formula & symmetry & method & remark & maximum zone-center phonon frequency (no LO-TO splitting) [cm^-1] \\
\hline
Cu₄SeS₃O₁₆ & Pn3̄m & ML-r2SCAN+U & without LO-TO splitting & 1206 \\
Mg₄Be₃Sn₃O₁₂Se & P4̄3n & ML-r2SCAN & without LO-TO splitting & 827 \\